Estimated by a model fitted to DFT

Task: estimate the estimated r2SCAN+rVV10 result for hexagonal ThNi2(0001) on top of cubic niobium(110).
Answer: work of separation 4.55 J/m²

Task: estimate the estimated r2SCAN+rVV10 result for hexagonal titanium(0001) on top of tetragonal Gd2BiO2(103).
Answer: work of separation 3.08 J/m²